Surrogate-model predictions

ZrGe(010) (Pnma)/Sr₂SnS₄(100) (Ama2)
functional: estimated r2SCAN+rVV10
remark: this method failed a lab check: work of separation
work per unit area to separate the interface into two free surfaces: 1.11 J/m²

Gd₂BiO₂(103) (I4/mmm)/W(110) (Im-3m)
functional: estimated r2SCAN+rVV10
work per unit area to separate the interface into two free surfaces: 2.53 J/m²

P42/mnm TiO2(100) on Cmc21 Al4CO4(010)
functional: estimated r2SCAN+rVV10
work per unit area to separate the interface into two free surfaces: 1.21 J/m²

Cd(0001) (P6₃/mmc)/Co(100) (Fm-3m)
functional: estimated r2SCAN+rVV10
work per unit area to separate the interface into two free surfaces: 2.39 J/m²

Pt₂Si(100) (I4/mmm)/Al(111) (Fm-3m)
functional: estimated r2SCAN+rVV10
work per unit area to separate the interface into two free surfaces: 3.04 J/m²

FeGa₃(111) (P4₂/mnm)/Bi₂Te₃(0001) (R-3m)
functional: estimated r2SCAN+rVV10
work per unit area to separate the interface into two free surfaces: 0.79 J/m²

Nb₅Te₄(110) (I4/m)/Sr₃P₂O₈(01-12) (R-3m)
functional: estimated r2SCAN+rVV10
remark: this method failed a lab check: work of separation
work per unit area to separate the interface into two free surfaces: 0.68 J/m²

R-3m TlErS2(0001) on F-43m ZnS(111)A
functional: estimated r2SCAN+rVV10
work per unit area to separate the interface into two free surfaces: 0.3 J/m²

NiSb(0001) (P6₃/mmc)/MoGe₂(100) (Pnma)
functional: estimated r2SCAN+rVV10
work per unit area to separate the interface into two free surfaces: 3.24 J/m²

P63/mmc Mg(10-10) on P63/mmc Ta2AlC(0001)
functional: estimated r2SCAN+rVV10
work per unit area to separate the interface into two free surfaces: 3.43 J/m²

P63/mcm Nb5N6(0001) on R-3 MgTiO3(0001)
functional: estimated r2SCAN+rVV10
remark: this method failed a lab check: work of separation
work per unit area to separate the interface into two free surfaces: 3.33 J/m²

ScSi(010) (Cmcm)/CuGaS₂(110) (I-42d)
functional: estimated r2SCAN+rVV10
remark: this method failed a lab check: work of separation
work per unit area to separate the interface into two free surfaces: 1.62 J/m²

P-3m1 Ta2C(01-11) on C2/m NbTe2(10-1)
functional: estimated r2SCAN+rVV10
work per unit area to separate the interface into two free surfaces: 1.55 J/m²

Y(0001) on Y2Si2O7(111) (thortveitite structure)
functional: estimated r2SCAN+rVV10
remark: this method failed a lab check: a work of adhesion's change between two substrates
reversible work per unit area to separate the interface into two free surfaces: 1.57 J/m²

SrPd₂(100) (Fd-3m)/Zr₂InN(0001) (P6₃/mmc)
functional: estimated r2SCAN+rVV10
work per unit area to separate the interface into two free surfaces: 3.27 J/m²

InGaP₂(001) (P-4m2) [zincblende (100)]/Cs₂O(10-14) (R-3m)
functional: estimated r2SCAN+rVV10
work per unit area to separate the interface into two free surfaces: 1.13 J/m²